# Surrogate-model predictions for possibly hypothetical materials (not first-principles results)

β-AlIn₀.₂₅Ga₀.₇₅O₃/β-(In₀.₁₂₅Ga₀.₈₇₅)₂O₃ heterojunction, coherently strained to (001)-oriented β-AlIn₀.₂₅Ga₀.₇₅O₃
functional: an ML model of a dielectric-dependent hybrid + spin-orbit coupling
remark: this method failed a lab check
barrier height for holes going from β-AlIn₀.₂₅Ga₀.₇₅O₃ to β-In₀.₂₅Ga₁.₇₅O₃: -0.2 eV

β-Al₀.₇₅In₀.₂₅GaO₃/β-Al₀.₅In₀.₂₅Ga₁.₂₅O₃ heterojunction, coherently strained to (2̄01)-oriented β-Al₀.₇₅In₀.₅Ga₀.₇₅O₃
functional: an ML model of a dielectric-dependent hybrid + spin-orbit coupling
remark: this method failed a lab check
barrier height for holes going from β-Al₀.₇₅In₀.₂₅GaO₃ to β-Al₀.₅In₀.₂₅Ga₁.₂₅O₃: -0.1 eV

PbZr0.5Ti0.5O3/YSc0.5Lu0.5O3 on PbHfO3(001)
functional: an ML model of a dielectric-dependent hybrid + spin-orbit coupling
remark: this method failed a lab check
barrier height for holes going from PbZr₀.₅Ti₀.₅O₃ to YSc₀.₅Lu₀.₅O₃: 0.6 eV

La₀.₅Y₀.₅Al₀.₂₅Sc₀.₇₅O₃/Ca₀.₅Pb₀.₅SnO₃ heterojunction, coherently strained to (001)-oriented Sr₀.₅Pb₀.₅Zr₀.₇₅Ge₀.₂₅O₃
functional: an ML model of a dielectric-dependent hybrid + spin-orbit coupling
remark: this method failed a lab check
barrier height for holes going from La₀.₅Y₀.₅Al₀.₂₅Sc₀.₇₅O₃ to Ca₀.₅Pb₀.₅SnO₃: -0.6 eV

NaTa₀.₂₅Nb₀.₇₅O₃/AgTaO₃ heterojunction, coherently strained to (001)-oriented SrTiO₃
functional: an ML model of a dielectric-dependent hybrid + spin-orbit coupling
remark: this method failed a lab check
barrier height for holes going from NaTa₀.₂₅Nb₀.₇₅O₃ to AgTaO₃: -0.7 eV

NaSbO₃/CaSnO₃ heterojunction, coherently strained to (001)-oriented KTa₀.₂₅Nb₀.₇₅O₃
functional: an ML model of a dielectric-dependent hybrid + spin-orbit coupling
remark: this method failed a lab check
barrier height for holes going from NaSbO₃ to CaSnO₃: 0.1 eV

SrGeO3/SrZr0.75Sn0.25O3 on NdScO3(001)
functional: an ML model of a dielectric-dependent hybrid + spin-orbit coupling
remark: this method failed a lab check
barrier height for holes going from SrGeO₃ to SrZr₀.₇₅Sn₀.₂₅O₃: 0.7 eV

β-Al₀.₅In₀.₂₅Ga₁.₂₅O₃/β-(In₀.₂₅Ga₀.₇₅)₂O₃ heterojunction, coherently strained to (2̄01)-oriented β-In₀.₂₅Ga₁.₇₅O₃
functional: an ML model of a dielectric-dependent hybrid + spin-orbit coupling
remark: this method failed a lab check
barrier height for holes going from β-Al₀.₅In₀.₂₅Ga₁.₂₅O₃ to β-In₀.₅Ga₁.₅O₃: -0.1 eV

Na₀.₅Ag₀.₅TaO₃/NaTaO₃ heterojunction, coherently strained to (001)-oriented CaZrO₃
functional: an ML model of a dielectric-dependent hybrid + spin-orbit coupling
remark: this method failed a lab check
barrier height for holes going from Na₀.₅Ag₀.₅TaO₃ to NaTaO₃: 0.5 eV

BiAl0.75Sc0.25O3/CaSn0.75Ge0.25O3 on K0.5Ag0.5TaO3(001)
functional: an ML model of a dielectric-dependent hybrid + spin-orbit coupling
remark: this method failed a lab check
barrier height for holes going from BiAl₀.₇₅Sc₀.₂₅O₃ to CaSn₀.₇₅Ge₀.₂₅O₃: 1.3 eV

SrHf₀.₅Ge₀.₅O₃/LaScO₃ heterojunction, coherently strained to (001)-oriented SrTiO₃
functional: an ML model of a dielectric-dependent hybrid + spin-orbit coupling
remark: this method failed a lab check
barrier height for holes going from SrHf₀.₅Ge₀.₅O₃ to LaScO₃: -0.6 eV

K0.5Ag0.5TaO3/YIn0.5Lu0.5O3 on SrHfO3(001)
functional: an ML model of a dielectric-dependent hybrid + spin-orbit coupling
remark: this method failed a lab check
barrier height for holes going from K₀.₅Ag₀.₅TaO₃ to YIn₀.₅Lu₀.₅O₃: 0.1 eV

β-In0.5Ga1.5O3/β-Ga2O3 on β-Al1.5In0.5O3(001)
functional: an ML model of a dielectric-dependent hybrid + spin-orbit coupling
remark: this method failed a lab check
barrier height for holes going from β-In₀.₅Ga₁.₅O₃ to β-Ga₂O₃: 0.1 eV

β-Al0.5Ga1.5O3/β-Al0.5In0.25Ga1.25O3 on β-Al0.75Ga1.25O3(001)
functional: an ML model of a dielectric-dependent hybrid + spin-orbit coupling
remark: this method failed a lab check
barrier height for holes going from β-Al₀.₅Ga₁.₅O₃ to β-Al₀.₅In₀.₂₅Ga₁.₂₅O₃: -0.1 eV

SrZr₀.₇₅Sn₀.₂₅O₃/PbZr₀.₅Hf₀.₅O₃ heterojunction, coherently strained to (001)-oriented BiScO₃
functional: an ML model of a dielectric-dependent hybrid + spin-orbit coupling
remark: this method failed a lab check
barrier height for holes going from SrZr₀.₇₅Sn₀.₂₅O₃ to PbZr₀.₅Hf₀.₅O₃: -1.4 eV

PbZr0.75Ti0.25O3/BaZrO3 on PbZr0.75Ti0.25O3(001)
functional: an ML model of a dielectric-dependent hybrid + spin-orbit coupling
remark: this method failed a lab check
barrier height for holes going from PbZr₀.₇₅Ti₀.₂₅O₃ to BaZrO₃: 1.1 eV

β-(Al₀.₃₇₅Ga₀.₆₂₅)₂O₃/β-Al₀.₇₅In₀.₂₅GaO₃ heterojunction, coherently strained to (010)-oriented β-Al₀.₅In₀.₅GaO₃
functional: an ML model of a dielectric-dependent hybrid + spin-orbit coupling
remark: this method failed a lab check
barrier height for holes going from β-Al₀.₇₅Ga₁.₂₅O₃ to β-Al₀.₇₅In₀.₂₅GaO₃: 0.0 eV

β-(Al₀.₃₇₅Ga₀.₆₂₅)₂O₃/β-Al₀.₇₅In₀.₅Ga₀.₇₅O₃ heterojunction, coherently strained to (010)-oriented β-Al₀.₂₅Ga₁.₇₅O₃
functional: an ML model of a dielectric-dependent hybrid + spin-orbit coupling
remark: this method failed a lab check
barrier height for holes going from β-Al₀.₇₅Ga₁.₂₅O₃ to β-Al₀.₇₅In₀.₅Ga₀.₇₅O₃: 0.0 eV

SrZrO3/LaInO3 on Ca0.5Pb0.5Zr0.75Ti0.25O3(001)
functional: an ML model of a dielectric-dependent hybrid + spin-orbit coupling
remark: this method failed a lab check
barrier height for holes going from SrZrO₃ to LaInO₃: -0.7 eV

PbTiO3/PbSn0.5Ti0.5O3 on NaSbO3(001)
functional: an ML model of a dielectric-dependent hybrid + spin-orbit coupling
remark: this method failed a lab check
barrier height for holes going from PbTiO₃ to PbSn₀.₅Ti₀.₅O₃: 0.3 eV

β-Ga2O3/β-Al0.5In0.5GaO3 on β-Al0.5In0.25Ga1.25O3(−201)
functional: an ML model of a dielectric-dependent hybrid + spin-orbit coupling
remark: this method failed a lab check
barrier height for holes going from β-Ga₂O₃ to β-Al₀.₅In₀.₅GaO₃: -0.4 eV

Y₀.₅Bi₀.₅InO₃/SrHf₀.₇₅Ti₀.₂₅O₃ heterojunction, coherently strained to (001)-oriented Ba₀.₅Sr₀.₅TiO₃
functional: an ML model of a dielectric-dependent hybrid + spin-orbit coupling
remark: this method failed a lab check
barrier height for holes going from Y₀.₅Bi₀.₅InO₃ to SrHf₀.₇₅Ti₀.₂₅O₃: 1.2 eV

β-(Al₀.₆₂₅Ga₀.₃₇₅)₂O₃/β-(Al₀.₃₇₅Ga₀.₆₂₅)₂O₃ heterojunction, coherently strained to (2̄01)-oriented β-Al₁.₂₅In₀.₅Ga₀.₂₅O₃
functional: an ML model of a dielectric-dependent hybrid + spin-orbit coupling
remark: this method failed a lab check
barrier height for holes going from β-Al₁.₂₅Ga₀.₇₅O₃ to β-Al₀.₇₅Ga₁.₂₅O₃: -0.2 eV

Sr₀.₅Pb₀.₅SnO₃/LaInO₃ heterojunction, coherently strained to (001)-oriented SrTiO₃
functional: an ML model of a dielectric-dependent hybrid + spin-orbit coupling
remark: this method failed a lab check
barrier height for holes going from Sr₀.₅Pb₀.₅SnO₃ to LaInO₃: 0.4 eV